In4Bi3Sb in I-42m by ML-r²SCAN+rVV10 → shear modulus 17.9 GPa
FeC2N4H2 in Pnnm by ML-DFT-r2SCAN → shear modulus 20.1 GPa